Estimates, from a fitted model

Columns: ML-estimated elastic stiffness c_12 [GPa]; ML-estimated thermal expansion coefficient [10⁻⁶/K]; ML-estimated atomic volume [Å^3]; ML-estimated melting point [kelvin]
CuN: 59, 14.6, 11.39, 909
Cl4InTl: 12, 25.6, 29.4, 604
Mg0.94Cd0.06: 25, 24.6, 23.1, 819
Ba3MnO9Te2: 73, 11.3, 14.57, 1691
Y0.1Hf0.9O1.909 (Fm-3m): 130, 8.2, 11.52, 2560
Cd0.92Ca0.08F2: 66, 19.1, 13.15, 1292
La2Co14.47Ge2.53: 100, 11.9, 13.76, 1420
Bi0.95In0.05: 28, 17.3, 33.3, 490